Within ML-r²SCAN+rVV10, Zr0.61Ti0.34Ba0.05O1.95 glass (remark: a learned potential made the glass) is found to have a dens. of 5.00 g/cc. Within ML-r²SCAN+rVV10, ZrCaBaOxNy glass (Zr:Ca:Ba = 77:18:5, O:N = 65:35) (remark: a learned potential made the glass) is found to have a dens. of 5.06 g/cc. Sc3RhMg2Ge3 (P-62m, no. 189) was studied in ML-DFT-r2SCAN, where its ωp equals 2.27 eV. Within ML-DFT-r2SCAN, MgB4O7(2-1-11) (P31m, no. 157) is found to have a surface energy per unit area of 0.93 J m-2. the Pt(001)/TaN-ended Ta2N(10−11) interface was studied in ML-r²SCAN+rVV10 (remark: this method failed a lab check), where its work of separation W_sep equals 4.10 J m-2. TlI3 (P-3c1, no. 165) was studied in ML-HSE06+D3, where its estimated electronic band gap equals 1.78 eV. Ag4InF8 (R-3m, no. 166) was studied in ML-DFT-r2SCAN, where its ωp equals 0.75 eV. the a-Sn0.8Hf0.2O1.22N0.52–monolayer WSe2 interface was studied in ML-r²SCAN with hybrid band edges (remark: a learned potential made the glass; this method failed a lab check), where its electron tunneling barrier equals -0.78 eV. Mg2ZnS3 (Cc, no. 9) was studied in ML-DFT-r2SCAN (remark: without LO-TO splitting), where its maximum zone-center phonon frequency (no LO-TO splitting) equals 357 cm^-1. Within ML-DFT-HSE06, LaGa3Se6 (P21/m) is found to have an E_form of -1.02 eV/atom. K2SrTiO4 (Pmn2_1, no. 31) was studied in ML-DFT-r2SCAN, where its me* equals 0.59 mₑ. the InAsP (56.25% P)/ZnSTe (56.25% Te) heterojunction, strained to Si0.9375Ge0.0625 (001) was studied in ML-HSE06 with spin–orbit coupling (remark: this method failed a lab check), where its band offset CBM(second layer) − CBM(first layer) equals 0.71 eV. CaMg2PtO6 (R32, no. 155) was studied in ML-DFT-r2SCAN (remark: without LO-TO splitting), where its maximum zone-center phonon frequency (no LO-TO splitting) equals 677 cm^-1. Within ML-r²SCAN+rVV10, the K(110)/CeO2(110) interface (remark: this method failed a lab check) is found to have a work of separation W_sep of 1.18 J m-2. Within ML-DFT-r2SCAN, Ba4LaNb3O12 (Fmm2, no. 42) is found to have a B0 of 134 GPa. the a-Ti0.8La0.2O1.9–InAlAs2 interface was studied in ML-r²SCAN with hybrid band edges (remark: a learned potential made the glass; this method failed a lab check), where its electron tunneling barrier equals 0.66 eV.